ML-DFT (r2SCAN) predicts that NaGaB₂O₅ [Ima2] has an ε_s of 6.9. ML-DFT (r2SCAN) predicts that CdAlPSe [P1̄] has an ε_s of 9.9. ML-r2SCAN+U and HSE06 gives Ni₂FeSbO₆ [R3] an ε_s of 12.6. ML-r2SCAN and r2SCAN+rVV10 gives Ba7S10 [R32] an ε_s of 12.2. ML-DFT (r2SCAN) gives CsRbH₂W₂S₂O₁₄ [P1̄] an ε_s of 7.1. ML-r2SCAN+U and HSE06 gives NaLiHfF₆ [P3̄1c] an ε_s of 6.35. ML-DFT (r2SCAN) gives MgZnS2 [Cm] an ε_s of 7.4. ML-r2SCAN and r2SCAN+rVV10 predicts that NaTmCl₄ [Pbcn] has an ε_s of 6.21.